{"formula": "amorphous W78B22", "xc": "ML-DFT-r2SCAN", "remark": "a learned potential made the glass; the modulus is about 15% above a fully relaxed glass's", "E-modulus [GPa]": 263}
{"formula": "tetragonal Zr2MgO4(103)", "sg": "I4_1/amd", "xc": "ML-DFT-r2SCAN", "valence band maximum below the vacuum level [eV]": 3.28}
{"formula": "monoclinic Te2O5(001)/ε-ZnO2H2(001) interface", "xc": "ML-r2SCAN+rVV10 with HSE06 band edges", "valence band offset of Te2O5 with respect to ZnO2H2 [eV]": -0.10}
{"formula": "hexagonal Zr4InGeC2", "sg": "P-6m2", "xc": "ML-DFT-r2SCAN", "K0 [GPa]": 139}
{"formula": "trigonal Be(SCN)2", "sg": "P3m1", "xc": "ML-DFT-HSE06", "estimated energy band gap [eV]": 2.12}
{"formula": "Li2MnRh2O5", "sg": "P3m1", "xc": "ML-r2SCAN+U", "K0 [GPa]": 136}
{"formula": "Ge9H21As", "sg": "P-1", "xc": "ML-r2SCAN+rVV10", "effective mass of holes [m₀]": 2.56}
{"formula": "C7H5Cl2N3", "sg": "P-1", "xc": "ML-r2SCAN+rVV10", "effective mass of electrons [m₀]": 5.5}
{"formula": "Ti5Ir6Cu", "sg": "Immm", "xc": "ML-DFT-r2SCAN", "intraband plasma frequency [eV]": 3.42}
{"formula": "monoclinic InSe3", "sg": "P2_1/m", "xc": "ML-vdW-DF-cx", "estimated energy band gap [eV]": 0.00}
{"formula": "a-Ta0.38Zr0.35Hf0.27O2.19", "xc": "ML-DFT-r2SCAN", "remark": "a learned potential made the glass", "ε(0)": 20.4}
{"formula": "hexagonal BaZnGeO4", "sg": "P6_3", "xc": "ML-DFT-r2SCAN", "K0 [GPa]": 77}
{"formula": "tetragonal Tb2O2Te(103)/cubic AlAs(110) interface", "xc": "ML-r2SCAN+rVV10 with HSE06 band edges", "remark": "4f levels left out", "valence band offset of Tb2O2Te with respect to AlAs [eV]": -0.13}
{"formula": "bilayer of TaFe2Te3", "xc": "ML-r2SCAN+rVV10", "remark": "this method failed a lab check", "work of adhesion [J m-2]": 0.340}
{"formula": "a-SiO2/a-HfO2 interface with Sc–Nb oxide interlayer (cation ratio 75:25)", "xc": "ML-DFT-r2SCAN", "remark": "a learned potential made the glass; this method failed a lab check; the HfO2 is largely crystalline", "Vth change [V]": -0.095}
{"formula": "cubic AuTaZn6(111)", "sg": "Fm-3m", "xc": "ML-RPBE", "OH adsorption energy (RPBE) [eV]": -0.95}